BaAu2F8 in C2; ML-r2SCAN+U and HSE06; electronic dipole polarizability 14 Å³ per formula unit
SrS2F10 in C2/c; ML-r2SCAN and r2SCAN+rVV10; electronic dipole polarizability 13 Å³ per formula unit
Ba2FeOF6 in P21/c; ML-DFT-HSE06; electronic dipole polarizability 14 Å³ per formula unit
K2SrV3CoRh3O14 in P-3; ML-r2SCAN+U and HSE06; electronic dipole polarizability 42 Å³ per formula unit
Sc2PtO4(CO3) in P-1; ML-DFT-r2SCAN; electronic dipole polarizability 16 Å³ per formula unit
RaMn2O4(O2)2 in Fddd; ML-DFT-HSE06; electronic dipole polarizability 19 Å³ per formula unit
La2Cd2AsSe2N in I4mm; ML-r2SCAN and r2SCAN+rVV10; electronic dipole polarizability 34 Å³ per formula unit
Li2PbTeO6 in Pnn2; ML-DFT-HSE06; electronic dipole polarizability 13 Å³ per formula unit
silver plumbite (Ag2PbO2) in C2/c; ML-DFT-HSE06; electronic dipole polarizability 13 Å³ per formula unit
CrHfVO6 in P42nm; ML-r2SCAN+U and HSE06; electronic dipole polarizability 15 Å³ per formula unit
Ta2Te2O11 in C2221; ML-DFT-r2SCAN; electronic dipole polarizability 25 Å³ per formula unit
W2SbSe3 in P3m1; ML-r2SCAN and r2SCAN+rVV10; electronic dipole polarizability 27 Å³ per formula unit
magnesium hexafluorogermanate (MgGeF6) in R-3; ML-r2SCAN and HSE06; electronic dipole polarizability 5.4 Å³ per formula unit
SrLu2ZnO5 in Pnma; ML-DFT-r2SCAN; electronic dipole polarizability 14 Å³ per formula unit
La3GaSe6 in Cmc21; ML-DFT-HSE06; electronic dipole polarizability 44 Å³ per formula unit
hexagonal LiAl2(OH)6Br; ML-r2SCAN and r2SCAN+rVV10; electronic dipole polarizability 13 Å³ per formula unit
C10H10S8 in P-1; ML-r2SCAN+rVV10 and HSE06; electronic dipole polarizability 24 Å³ per formula unit
ZnIn4O7 in Pnnm; ML-DFT-HSE06; electronic dipole polarizability 19 Å³ per formula unit
V2ZnSiSe2S2 in Fmm2; ML-DFT-r2SCAN; electronic dipole polarizability 27 Å³ per formula unit
Ga8TaNb7O32 in Cm; ML-DFT-r2SCAN; electronic dipole polarizability 40 Å³ per formula unit
Sr4OF6 in P63mc; ML-r2SCAN and r2SCAN+rVV10; electronic dipole polarizability 14 Å³ per formula unit
CaB4O7 in Pmn21; ML-DFT-HSE06; electronic dipole polarizability 9 Å³ per formula unit
SrMgAuBi in F-43m; ML-DFT-HSE06; electronic dipole polarizability 23 Å³ per formula unit
SrCa2O4 in Pmmn; ML-DFT-HSE06; electronic dipole polarizability 11 Å³ per formula unit